A fitted model's guesses for possibly hypothetical materials:

ML-r²SCAN predicts that hexagonal Al3CuTi2 (P63/mmc, hexagonal) has a plasmonic quality −ε1/ε2 at 633 nm of 0.0.